Estimates for ideal, clean interfaces

crystal	functional	remark	result
hexagonal RhTe (101̄0)/monoclinic MoO₂ (010) interface	ML-estimated r²SCAN+rVV10	-	work of separation (WoS) 0.38 J/m2
orthorhombic FeSe₂ (010)/orthorhombic Rh₂S₃ (010) interface	ML-estimated r²SCAN+rVV10	-	work of separation (WoS) 1.66 J/m2
Ir(111) on Li3PO4(010) (lithiophosphate structure)	ML-estimated r²SCAN+rVV10	this method failed a lab check: a work of adhesion's change between two substrates	interfacial cleavage energy 0.77 J/m2
cubic TmAu (100)/cubic K₃AuO (110) interface	ML-estimated r²SCAN+rVV10	this method failed a lab check: work of separation	work of separation (WoS) 1.05 J/m2
R-3c InF3(10-14) on P-3m1 Mg3Nb6O11(11-20)	ML-estimated r²SCAN+rVV10	-	work of separation (WoS) 2.37 J/m2
trigonal HfTe₂ (0001)/cubic Fe₃O₄ (110) interface	ML-estimated r²SCAN+rVV10	-	work of separation (WoS) 0.63 J/m2
cubic TiN (100)/tetragonal Mo₃B₂ (201) interface	ML-estimated r²SCAN+rVV10	-	work of separation (WoS) 2.33 J/m2
Li (110) coating on litharge-type PbO (001)	ML-estimated r²SCAN+rVV10	this method failed a lab check: a work of adhesion's change between two substrates	interfacial cleavage energy 0.47 J/m2
I4/mmm BaO2(001) on Pm-3m CsPbBr3(100)	ML-estimated r²SCAN+rVV10	-	work of separation (WoS) 0.41 J/m2
hexagonal Pd₂Si (101̄0)/tetragonal ZnSnSb₂ (101) interface	ML-estimated r²SCAN+rVV10	this method failed a lab check: work of separation	work of separation (WoS) 1.66 J/m2
orthorhombic AlInN₂ (100) [wurtzite (11-20)]/rhombohedral InSe (0001) interface	ML-estimated r²SCAN+rVV10	-	work of separation (WoS) 0.39 J/m2
cubic Cu (111)/cubic Ir₃Ge₇ (110) interface	ML-estimated r²SCAN+rVV10	-	work of separation (WoS) 2.53 J/m2
tetragonal MoSi₂ (001)/cubic YMg (110) interface	ML-estimated r²SCAN+rVV10	-	work of separation (WoS) 3.28 J/m2
orthorhombic Pd₃B (010)/hexagonal MoN (112̄0) interface	ML-estimated r²SCAN+rVV10	-	work of separation (WoS) 3.53 J/m2
Sr (001) coating on ilmenite-type ZnTiO₃ (101̄4)	ML-estimated r²SCAN+rVV10	this method failed a lab check: a work of adhesion's change between two substrates	interfacial cleavage energy 1.49 J/m2
P4/mbm Hf3Si2(110) on P63mc Ru7B3(0001)	ML-estimated r²SCAN+rVV10	-	work of separation (WoS) 5.43 J/m2
hexagonal YB₂ (101̄1)/rhombohedral AgInO₂ (011̄2) interface	ML-estimated r²SCAN+rVV10	this method failed a lab check: work of separation	work of separation (WoS) 2.82 J/m2
Fm-3m Pt(100) on R-3m RbYS2(10-14)	ML-estimated r²SCAN+rVV10	this method failed a lab check: work of separation	work of separation (WoS) 1.46 J/m2
orthorhombic MoO₃ (100)/cubic AgI (110) interface	ML-estimated r²SCAN+rVV10	-	work of separation (WoS) 0.18 J/m2
hexagonal Nb₃S₄ (101̄0)/cubic V (100) interface	ML-estimated r²SCAN+rVV10	-	work of separation (WoS) 2.79 J/m2
orthorhombic CuSbS₂ (001)/rhombohedral RbDyO₂ (101̄1) interface	ML-estimated r²SCAN+rVV10	-	work of separation (WoS) 0.47 J/m2
cubic LiZn (110)/cubic Ir₃Ge₇ (110) interface	ML-estimated r²SCAN+rVV10	-	work of separation (WoS) 2.44 J/m2
R-3m RbSmS2(10-14) on F-43m NbFeSb(110)	ML-estimated r²SCAN+rVV10	-	work of separation (WoS) 1.17 J/m2
I4/mcm Zr2Si(101) on I-42m Cu2ZnGeS4(001)	ML-estimated r²SCAN+rVV10	this method failed a lab check: work of separation	work of separation (WoS) 2.18 J/m2